A machine-learned model estimated all of the following values to approximate the stated functional; they are not calculations or measurements. Some random noise has been added.

Using surrogate HSE, we find that the E$_{b}$ for neutral pair from neutral constituents (energy cost of separating the pair) for the complex formed by Cr on a lattice site and Mo on a lattice site in Ge is 1.7 eV.
Entry for an interstitial platinum atom at the interface between iridium and silicon (100) (remark: an idealized interface): surrogate r²SCAN segregation energy (best interface site versus semiconductor bulk, negative values favour pile-up) = -2.42 eV.
For reference, the surrogate HSE binding energy (positive if they attract) (between neutral defects) for a complex of a vacancy on the La sublattice and Al replacing La in hexagonal lanthanum(III) oxide is 0.4 eV.
Here the binding energy Eb for neutral defects (energy released on pairing) for the Zr_In–F_P pair in zinc blende InP is given by surrogate HSE as 0.60 eV.
Within the surrogate HSE approximation, the interstitial-to-cluster binding energy for the defect in diamond cubic Si made by adding a single silver interstitial to a vacancy decorated with one Ge on adjacent substitutional sites (remark: all defects neutral) takes the value 4.6 eV.
This section concerns one ruthenium atom in an interstitial position attached to the vacancy-dopant cluster Te4V in silicon, whose trap binding energy (last interstitial only, all species neutral, positive if trapped) in surrogate HSE is 0.3 eV.
Turning to the Liᵢ–S(Si) center in zinc-blende SiGe (F4̄3m, ordered arrangement of the alloy atoms), the surrogate HSE binding energy E_b (neutral defects, positive = bound) amounts to 0.57 eV.
Using surrogate HSE, we find that the binding energy for neutral pair from neutral constituents (positive = bound) for Se on the Si site paired with the H interstitial in zincblende SiGe (F-43m, ordered alloy phase) is 1.5 eV.
The interfacial segregation energy that surrogate r²SCAN assigns to interstitial iron at the junction of Nb₂Se and silicon (100) (remark: an idealized interface) is -1.4 eV.
For a system consisting of germanium on the Si sublattice located at the silicon (110)/iridium boundary (remark: an idealized interface), the surrogate r²SCAN segregation energy per dopant atom is about 0.1 eV.
For Ge-site Pd adjacent to Ge-site Sc (Pd$_{\mathrm{Ge}}$–Sc$_{\mathrm{Ge}}$) in zinc-blende Si$_{0.5}$Ge$_{0.5}$ (ordered alloy), we find the surrogate HSE complex binding energy (neutral defects, > 0 is attractive) to be 0.8 eV.
